Estimated by a model fitted to DFT

When cobalt diffusing interstitially in zinc-blende AlAs (space group #216) (neutral charge state) is calculated with estimated hybrid DFT (HSE06), the migration barrier is 0.41 eV.